Estimated by a model fitted to DFT

- diamond cubic Si [Fd-3m], Mg on Si's site next to interstitial Fe: ML-estimated HSE06 (remark: shallow levels aren't counted) transition level above valence band (0/-1) 0.69 eV
- zinc blende BN, complex formed by a nickel interstitial and substitutional carbon on the boron site: estimated HSE06 (remark: shallow levels aren't counted) transition level above valence band (+1/0) 4.04 eV
- fluorite CaF2, complex formed by antisite calcium on the fluorine sublattice and substitutional arsenic on the fluorine site: ML-predicted HSE06 (remark: shallow levels aren't counted) transition level above valence band (+1/-1) 5.95 eV
- monoclinic HfO2, complex formed by a hafnium vacancy defect and substitutional tellurium on the oxygen site: ML-HSE06 (remark: shallow levels aren't counted) transition level above valence band (+4/+2) 1.59 eV
- m-ZrO2, complex formed by a carbon interstitial and substitutional hafnium on the zirconium site: estimated HSE06 (remark: shallow levels aren't counted) transition level above valence band (-1/-2) 3.61 eV
- α-quartz SiO2 [P3221], interstitial Cu next to interstitial Li: ML-predicted HSE06 (remark: shallow levels aren't counted) transition level above valence band (0/-2) 7.76 eV
- InGaZnO4 [P2/m, #10], complex formed by substitutional rhenium on the indium site and substitutional hafnium on the gallium site, ordered arrangement of the alloy atoms: surrogate HSE06 (remark: shallow levels aren't counted) transition level above valence band (+3/+2) 1.92 eV
- GaP, complex formed by a chromium interstitial and substitutional magnesium on the gallium site: ML-predicted HSE06 (remark: shallow levels aren't counted) transition level above valence band (0/-1) 1.85 eV
- HfZrO4 [Pc], F on O's site next to Re on Zr's site, an ordered alloy: estimated HSE06 (remark: shallow levels aren't counted) transition level above valence band (+2/+1) 3.43 eV
- hexagonal La2O3 [P-3m1, #164], complex formed by a manganese interstitial and substitutional tin on the lanthanum site: estimated HSE06 (remark: shallow levels aren't counted) transition level above valence band (-1/-2) 4.45 eV
- C [Fd-3m, #227], complex formed by a nitrogen interstitial and sulfur at a substitutional site: ML-estimated HSE06 (remark: shallow levels aren't counted) transition level above valence band (+1/0) 3.53 eV
- 4H-SiC, complex formed by a cobalt interstitial and a carbon vacancy defect: ML-predicted HSE06 (remark: shallow levels aren't counted) transition level above valence band (+3/+2) 0.38 eV
- β-Ga2O3, complex formed by a lithium interstitial and substitutional selenium on the oxygen site: estimated HSE06 (remark: shallow levels aren't counted) transition level above valence band (+5/+3) 0.44 eV
- GaN, complex formed by substitutional silicon on the nitrogen site and substitutional carbon on the gallium site: surrogate HSE06 (remark: shallow levels aren't counted) transition level above valence band (+3/+2) 0.56 eV
- MgO, complex formed by substitutional rhenium on the magnesium site and substitutional beryllium on the magnesium site: surrogate HSE06 (remark: shallow levels aren't counted) transition level above valence band (+2/+1) 3.5 eV
- tungstenite (WS2) [P63/mmc, #194], complex formed by substitutional niobium on the tungsten site and substitutional magnesium on the tungsten site: surrogate HSE06 (remark: shallow levels aren't counted) transition level above valence band (0/-1) 0.1 eV
- α-Al2O3 [R-3c], As on Al's site next to Ti on Al's site: ML-predicted HSE06 (remark: shallow levels aren't counted) transition level above valence band (+1/0) 4.19 eV
- AlN, complex formed by a chromium interstitial and substitutional antimony on the aluminum site: estimated HSE06 (remark: shallow levels aren't counted) transition level above valence band (+4/+3) 0.99 eV
- ZnO, complex formed by interstitial zinc and substitutional rhenium on the zinc site: estimated HSE06 (remark: shallow levels aren't counted) transition level above valence band (+4/+3) 1.14 eV
- rutile GeO2 [P42/mnm, #136], complex formed by substitutional molybdenum on the germanium site and substitutional fluorine on the oxygen site: estimated HSE06 (remark: shallow levels aren't counted) transition level above valence band (+3/+2) 1.8 eV
- bixbyite In2O3 [Ia-3, #206], complex formed by substitutional sodium on the indium site and substitutional calcium on the indium site: ML-HSE06 (remark: shallow levels aren't counted) transition level above valence band (-1/-2) 1.49 eV
- wurtzite BeO [P63mc], Ga on O's site next to interstitial Na: ML-estimated HSE06 (remark: shallow levels aren't counted) transition level above valence band (+6/+4) 0.43 eV
- sinoite (Si2N2O), complex formed by substitutional beryllium on the silicon site and substitutional aluminum on the silicon site: ML-predicted HSE06 (remark: shallow levels aren't counted) transition level above valence band (-1/-2) 1.79 eV
- zircon (ZrSiO4), complex formed by a zirconium vacancy defect and substitutional gallium on the silicon site: ML-HSE06 (remark: shallow levels aren't counted) transition level above valence band (+1/0) 0.88 eV
- 2H-WSe2, complex formed by a fluorine interstitial and substitutional titanium on the tungsten site: estimated HSE06 (remark: shallow levels aren't counted) transition level above valence band (-1/-2) 0.69 eV
- InP, complex formed by substitutional zinc on the indium site and substitutional sodium on the indium site: ML-estimated HSE06 (remark: shallow levels aren't counted) transition level above valence band (-1/-2) 0.53 eV
- diamond-cubic Ge [Fd-3m], interstitial C next to interstitial O: ML-predicted HSE06 (remark: shallow levels aren't counted) transition level above valence band (+1/0) 0.1 eV
- zinc-blende GaAs [F-43m], Ag on Ga's site next to Sn on Ga's site: ML-predicted HSE06 (remark: shallow levels aren't counted) transition level above valence band (+1/0) 0 eV